Values estimated by a neural network for known or invented materials (not first-principles results):

According to ML-r²SCAN+rVV10 with HSE06 band edges, the ThSe(100)/TlInSe2(100) interface, fit 3 (remark: this method failed a lab check) has an electron barrier of -0.23 eV.
At the ML-r²SCAN+rVV10 level, Ta2GeTe (P-6m2) (remark: without LO-TO splitting) shows a highest zone-center phonon frequency of 252 cm-1.
According to ML-r2SCAN meta-GGA, FeGe on Si(110), with segregated As has an interface energy of 1.15 J/m².
According to ML-r2SCAN meta-GGA, Ag6SiF12 (P2) has a bulk modulus of 48.4 GPa.
According to ML-r²SCAN+rVV10, ZnOF2(101) surface (P-1) has an ionization energy of 7.21 eV.
According to ML-r²SCAN+rVV10, Li4Ho3ScTe8 (R-3m) has a shear modulus of 24.4 GPa.
At the ML-GW (G0W0 from HSE06) level, RaIn2P2 (P63/mmc) shows a predicted band gap of 0.77 eV.
According to ML-HSE06 hybrid DFT, Cs2MgGe4(130) surface (Cmcm) (from the bulk band edges) has an ionization energy of 3.18 eV.
According to ML-r²SCAN+rVV10 with HSE06 band edges, N on O's site in C16H6O8Sr2 (C2/m) (remark: further charges may be stable) has a transition level above valence band (0/-1) of 2.38 eV.
At the ML-r2SCAN meta-GGA level, LiGaTiO4 (Imma) (temperature: 300) shows a mean lattice thermal conductivity with one isotope of each element at 300 K by the Boltzmann equation in r2SCAN of 6.6 W/(m K).
At the ML-r2SCAN meta-GGA level, ScTi3N2 (P63/mmc) shows a predicted band gap of 0.00 eV.
According to ML-DFT-LDA, MgTi4N4 (I4/m) has a shear modulus of 144 GPa.